These calculated values have been blurred a little, so none is exact.

Approximate r²SCAN+rVV10 with HSE06 band edges | RbSmS₂(101̄4) [R3̄m] covered by TiSb₂(112) [I4/mcm] (remark: this method failed a lab check: a barrier's change between two metals on one substrate; 4f levels left out) | hole barrier | about 1.78 eV
Modelling interstitial H in CaF2 (Fm-3m) with approximate HSE06, one finds that the metastable transition level above valence band (0/-1) is 5.62 eV.
With approximate r2SCAN, the activation energy of diffusion for diffusion of the Ge(Ti)-V(Ti) complex in hcp Ti (P6₃/mmc, #194) is about 2.70 eV.
For the Oᵢ–Oᵢ center in hexagonal La₂O₃, the metastable transition level above valence band (+1/0) at the approximate r2SCAN level of theory is about 0.27 eV.
Evaluating the valence offset (film less substrate) for P3121 Se(10-10) on I-42d MgGeP2(110) with approximate r²SCAN+rVV10 with HSE06 band edges gives about 0.4 eV.
Our approximate r2SCAN estimate of the lowest energy found relative to the nearest pair (charge -2, 5.45 Å apart) for the Al(Si)–B(Si) center in diamond cubic Si (Fd3̄m, #227) is 0.23 eV.
The binding energy (positive if they attract) (Fermi level at mid-gap) that approximate HSE06 assigns to the Y(Hf)–Y(Hf) center in hafnium zirconium oxide (HfZrO₄) (Pc, #7, ordered arrangement of the alloy atoms) is about -0.18 eV.
Using approximate r2SCAN, we find that the upper bound on the migration barrier (in all three dimensions) for Br migration by the interstitial mechanism in TiO2 (I41/amd, anatase, charge -1) is 1.09 eV.
According to approximate r2SCAN, the solute-vacancy binding energy (positive if they attract) for diffusion of the Ag(Ni)-V(Ni) complex in fcc Ni (Fm3̄m, #225) equals about 0.20 eV.
The approximate r2SCAN value of the segregation energy (from the interior of Si) for interstitial chlorine at the interface of germanium grown on (111)-oriented silicon (1.95·10¹⁴ at./cm²) (remark: another sort of site lies lower) is about -0.2 eV.
In approximate HSE06, the metastable transition level below conduction band (-1/-2) associated with Be on C's site next to interstitial C in C (Fd-3m) is about 0.98 eV.
The predicted migration barrier (in all three dimensions) for Mn migration by the interstitial mechanism in TiO2 (I41/amd, anatase, charge +3, unpaired electrons: 4), using approximate HSE06, is 0.62 eV.
